Estimated by a model fitted to DFT

Q: What does ML-r²SCAN+rVV10 give for Sr<sub>2</sub>TiO<sub>4</sub>(001) deposited on Bi<sub>2</sub>OS<sub>2</sub>(001)?
A: The W<sub>sep</sub> is 0.8 J/m2.

Task: estimate the ML-r²SCAN+rVV10 result for RuO<sub>2</sub>(110) deposited on ZnO(0001)A (remark: this method failed a lab check: work of separation).
Answer: W<sub>sep</sub> 1.85 J/m2

Task: estimate the ML-r²SCAN+rVV10 result for Nb<sub>2</sub>Se<sub>3</sub>(10-1) deposited on Si(111) (remark: this method failed a lab check: work of separation).
Answer: W<sub>sep</sub> 1.18 J/m2

Task: estimate the ML-r²SCAN+rVV10 result for Nb<sub>5</sub>Se<sub>4</sub>(100) deposited on PtS(001) (remark: this method failed a lab check: work of separation).
Answer: W<sub>sep</sub> 1.11 J/m2

Task: estimate the ML-r²SCAN+rVV10 result for Pm-3m MgAu(100) on P63/mmc RhTe(10-11).
Answer: W<sub>sep</sub> 2.29 J/m2

Q: What does ML-r²SCAN+rVV10 give for SmRh(110) deposited on MnAl(001)?
A: The W<sub>sep</sub> is 3.03 J/m2.

Task: estimate the ML-r²SCAN+rVV10 result for Ti<sub>3</sub>Se<sub>4</sub>(10-10) deposited on Pd<sub>2</sub>B(110).
Answer: W<sub>sep</sub> 1.74 J/m2

Task: estimate the ML-r²SCAN+rVV10 result for P-421c Pd4Se(100) on Immm CsS(101) (remark: this method failed a lab check: work of separation).
Answer: W<sub>sep</sub> 1.29 J/m2

Q: What does ML-r²SCAN+rVV10 give for ZnGeO<sub>3</sub>(0001) deposited on IrF<sub>3</sub>(0001)?
A: The W<sub>sep</sub> is 2.15 J/m2.

Task: estimate the ML-r²SCAN+rVV10 result for P63/mmc TiSe(10-10) on R-3c LaAlO3(01-12) (remark: this method failed a lab check: work of separation).
Answer: W<sub>sep</sub> 0.97 J/m2

Q: What does ML-r²SCAN+rVV10 give for GaP(111)B deposited on Tb<sub>2</sub>O<sub>2</sub>Te(101)?
A: The W<sub>sep</sub> is 1.2 J/m2.

Task: estimate the ML-r²SCAN+rVV10 result for Fm-3m LaH2(111) on Cmcm InPO4(010) (remark: this method failed a lab check: work of separation).
Answer: W<sub>sep</sub> 2.4 J/m2

Q: What does ML-r²SCAN+rVV10 give for Cu3Au(111) on Li2CO3(001) (zabuyelite structure) (remark: this method failed a lab check: a work of adhesion's change between two substrates)?
A: The W<sub>sep</sub> is 0.52 J/m2.

Task: estimate the ML-r²SCAN+rVV10 result for Fm-3m LaSe(100) on I-43m Ca4Al6O13(100) (remark: this method failed a lab check: work of separation).
Answer: W<sub>sep</sub> 1.19 J/m2

Task: estimate the ML-r²SCAN+rVV10 result for SrMg(100) deposited on VFeSb(100) (remark: this method failed a lab check: work of separation).
Answer: W<sub>sep</sub> 2.21 J/m2

Q: What does ML-r²SCAN+rVV10 give for Ru(0001) deposited on HoRh(111)?
A: The W<sub>sep</sub> is 3.81 J/m2.